nickel palladium germanide NiPdGe (P4/nmm, tetragonal), (101)-oriented surface by ML-r2SCAN => E_vac − E_F 4.7 eV
Li13Ga4 (Pbam) by ML-r2SCAN => estimated electronic band gap 0.0 eV
Nb-Mn-Fe compound Nb6Mn5Fe (Immm, orthorhombic) by ML-r2SCAN => Drude plasma energy ħΩ_p 4.3 eV
amorphous Sb44Ge9Se23S24 by ML-r²SCAN with HSE06's shift (remark: a learned potential made the glass; this method failed a lab check) => estimated optical band gap E_g from the Tauc plot 0.9 eV
AuCuCdSiTe4 (I-4, tetragonal) by ML-r2SCAN => electronic part of the relative permittivity at the r²SCAN level 13
MoO2(OH)2 (Cmce), (111) surface, from the bulk band edges by ML-r²SCAN+rVV10 => ionization energy 8.0 eV
SrMo2GeAs6 (P1, triclinic) by ML-r2SCAN => E_form -0.4 eV atom⁻¹
Mg2V2SiB (I4/m) by ML-HSE06 => estimated electronic band gap 0.0 eV